Note: every value here is a machine-learned estimate of the named method's result; none was calculated or measured. Some random noise has been added.

At the ML-estimated r2SCAN level, the segregation energy for the amorphous Ga0.9Al0.1O1.5/Si (001) heterointerface hosting a single ruthenium interstitial (remark: an idealized interface; a learned potential made the glass) is about -0.24 eV.
ML-estimated r2SCAN puts the segregation energy (minimum dopant energy over interface sites minus its energy within the semiconductor) for beryllium substituting for Si at the boundary between SiGe3 (001) and a film of amorphous ZrO1.71N0.19 (remark: an idealized interface; a learned potential made the glass) at -1.2 eV.
We consider an interstitial sulfur atom at the interface of LaGe (relaxed from COD 7222537) on Si (001) (remark: an idealized interface), for which the ML-estimated r2SCAN best-site segregation energy is -3.71 eV.
Note that the ML-estimated r2SCAN bulk-to-interface transfer energy (dopant energy at the best interface site minus that in the semiconductor) for an extra niobium atom between lattice sites at the junction of CoSi2 and Ge (111) (remark: an idealized interface) is about -2.92 eV.
For an interstitial sulfur atom at the interface that Si (110) forms with Er3Si5 (remark: an idealized interface), the segregation energy (final minus initial energy as the dopant leaves the semiconductor interior for the best interface site) at the ML-estimated r2SCAN level of theory is about -5.8 eV.
The ML-estimated r2SCAN value of the segregation energy (dopant energy at the best interface site minus that inside the semiconductor) for magnesium substituting for Si at the interface that Si (110) forms with NiSi2 (remark: an idealized interface) is -3.4 eV.
Q: What is the ML-estimated r2SCAN segregation energy (dopant energy at the best interface site minus that inside the semiconductor) for substitutional aluminum at the buried interface of Sb (arsenic type)-covered Si (111) (remark: an idealized interface)? A: -1.0 eV.
Checked the ML-estimated r2SCAN interfacial segregation energy (energy at the preferred interface site, taking the semiconductor interior as zero) for boron on the Si sublattice placed at the Ti2Cu3-on-Si (001) interface (remark: an idealized interface) and got -2.12 eV.
The table lists the ML-estimated r2SCAN bulk-to-interface segregation energy for the LaSi (FeB type)/SiGe (001) interface with a substitutional tellurium atom (remark: an idealized interface) as -2.9 eV.
In ML-estimated r2SCAN, the best-site segregation energy (interface minus semiconductor interior) associated with the tin-on-Ge substitution at the interface that Ge (110) forms with HfSi2 (remark: an idealized interface) is -0.2 eV.
For one zinc atom in an interstitial position placed at the Nb3Ge-on-Si (001) interface (remark: an idealized interface), ML-estimated r2SCAN gives the segregation energy as about -2.4 eV.
The interfacial segregation energy obtained with ML-estimated r2SCAN for the O_i defect at the interface between LaGe (relaxed from COD 7222537) and Ge (110) (remark: an idealized interface) is -3.5 eV.
ML-estimated r2SCAN predicts the interfacial segregation energy for the gallium-on-Si substitution where Sc5Si3 meets Si (111) (remark: an idealized interface) to be -0.9 eV.
For aluminum substituting for Si at the interface between V3Pd and Si (111) (remark: an idealized interface), the ML-estimated r2SCAN interface segregation energy is about -1.7 eV.
Checked the ML-estimated r2SCAN interfacial segregation energy for a single fluorine interstitial at the interface of NiGe on Ge (001) (remark: an idealized interface) and got -0.99 eV.
Result for boron on a host lattice site at the interface that Ge (111) forms with CuGa2 (remark: an idealized interface), ML-estimated r2SCAN level, interface segregation energy (lowest-energy interface site minus semiconductor bulk site): about -0.5 eV.
